YTa2BiO8 (I-4) (at 300 K) was studied in ML-DFT-r2SCAN, where its heat capacity at constant volume (Cv) equals 2.48 MJ/(m³ K). ZnTi(BO3)2 (P21/c, #14) (absolute temperature 300 K) was studied in ML-DFT-r2SCAN, where its heat capacity at constant volume (Cv) equals 2.86 MJ/(m³ K). Within ML-DFT-r2SCAN, SiZr3O8 (I-42m, #121) (absolute temperature 300 K) is found to have a heat capacity at constant volume (Cv) of 2.74 MJ/(m³ K). NaSr3Bi(PO4)3F (P-3, #147) (absolute temperature 300 K) was studied in ML-DFT-r2SCAN, where its heat capacity at constant volume (Cv) equals 2.15 MJ/(m³ K). PbSe2Pt (P21/m, #11) (absolute temperature 300 K) was studied in ML-r2SCAN+rVV10, where its heat capacity at constant volume (Cv) equals 1.64 MJ/(m³ K). Within ML-r2SCAN+U, Ca2TiTaO6 (C2/m, #12) (absolute temperature 300 K) is found to have a heat capacity at constant volume (Cv) of 2.73 MJ/(m³ K). Within ML-r2SCAN+rVV10, ZnGa2Te2Se2 (P1, #1) (absolute temperature 300 K) is found to have a heat capacity at constant volume (Cv) of 1.46 MJ/(m³ K). MgGa2SiO6 (C2/c) (at 300 K) was studied in ML-DFT-r2SCAN, where its heat capacity at constant volume (Cv) equals 2.50 MJ/(m³ K). Ba4Bi6O13 (Iba2, #45) (absolute temperature 300 K) was studied in ML-DFT-r2SCAN, where its heat capacity at constant volume (Cv) equals 1.92 MJ/(m³ K). Within ML-r2SCAN+rVV10, Na4MgWO6 (P-1) (at 300 K) is found to have a heat capacity at constant volume (Cv) of 2.94 MJ/(m³ K). SrInTaO5 (P42nm, #102) (absolute temperature 300 K) was studied in ML-DFT-r2SCAN, where its heat capacity at constant volume (Cv) equals 2.30 MJ/(m³ K). BaSrCdP2 (Cmc21, #36) (absolute temperature 300 K) was studied in ML-r2SCAN+rVV10, where its heat capacity at constant volume (Cv) equals 1.39 MJ/(m³ K). Within ML-DFT-r2SCAN, RbNaAgPdF6 (P-1, #2) (absolute temperature 300 K) is found to have a heat capacity at constant volume (Cv) of 2.44 MJ/(m³ K). Within ML-DFT-r2SCAN, ordered Mg2Sn0.5Ge0.5 (R-3m, #166) (absolute temperature 300 K) is found to have a heat capacity at constant volume (Cv) of 1.61 MJ/(m³ K). Li3AlMo2O6(PO4)2 (P-1, #2) (absolute temperature 300 K) was studied in ML-DFT-r2SCAN, where its heat capacity at constant volume (Cv) equals 2.62 MJ/(m³ K). CuGa2O4 (Imma, #74) (absolute temperature 300 K) was studied in ML-r2SCAN+U, where its heat capacity at constant volume (Cv) equals 3.07 MJ/(m³ K). KAgZrSeS2 (P21/m, #11) (absolute temperature 300 K) was studied in ML-DFT-r2SCAN, where its heat capacity at constant volume (Cv) equals 1.61 MJ/(m³ K). Within ML-DFT-r2SCAN, CrO3 (P-1, #2) (absolute temperature 300 K) is found to have a heat capacity at constant volume (Cv) of 2.05 MJ/(m³ K). Within ML-DFT-r2SCAN, CuAl2O4 (C2/m, #12) (absolute temperature 300 K) is found to have a heat capacity at constant volume (Cv) of 2.95 MJ/(m³ K). Within ML-DFT-r2SCAN, HgRh2Se4 (Fd-3m) (at 300 K) is found to have a heat capacity at constant volume (Cv) of 1.79 MJ/(m³ K). Hg2GeTe4 (I-4, #82) (absolute temperature 300 K) was studied in ML-DFT-r2SCAN, where its heat capacity at constant volume (Cv) equals 1.22 MJ/(m³ K). Within ML-DFT-r2SCAN, K5Tm4Si4O16F (I-4, #82) (absolute temperature 300 K) is found to have a heat capacity at constant volume (Cv) of 2.41 MJ/(m³ K). Zn2(PO4)(OH) (P-1, #2) (absolute temperature 300 K) was studied in ML-DFT-r2SCAN, where its heat capacity at constant volume (Cv) equals 2.51 MJ/(m³ K). Within ML-DFT-r2SCAN, Ca3GaRhO6 (R-3c, #167) (absolute temperature 300 K) is found to have a heat capacity at constant volume (Cv) of 2.81 MJ/(m³ K).